Task: estimate the ML-r2SCAN result for GdYO2Se (P-1).
Answer: shear modulus G 45.6 GPa

Q: What does ML-r2SCAN+rVV10 give for BaHgTe2 (Pa-3)?
A: The shear modulus G is 8.0 GPa.

Q: What does ML-r2SCAN give for Ca(O2)2 (C2)?
A: The shear modulus G is 15.8 GPa.

Task: estimate the ML-r2SCAN result for Ti4Al4Fe5Co (R-3m).
Answer: shear modulus G 99 GPa